# Properties predicted by machine learning for known or invented materials

MgCu4Si2 in Fmm2 | ML-DFT (r2SCAN) | Im ε_inter at ħω = 1.5 eV: 29.1
Ni5Ag6Pd10Pt3 in I4/mmm | ML-DFT (r2SCAN) | Im ε_inter at ħω = 1.5 eV: 26.3
La3AuIn2 in P4/mmm | ML-DFT (r2SCAN) | Im ε_inter at ħω = 1.5 eV: 27.1
Ca6Si9BiRu7 in R3m | ML-DFT (r2SCAN) | Im ε_inter at ħω = 1.5 eV: 15.2